Estimated by a model fitted to DFT

compound & theory & interfacial work of separation [J m-2] \\
\hline
film of α-Al(100) on monoclinic Pt$_{3}$Si(110) & surrogate r2SCAN+rVV10 & 3.84 \\
film of cubic ThN(100) on cubic FeCo(110) & surrogate r2SCAN+rVV10 & 2.7 \\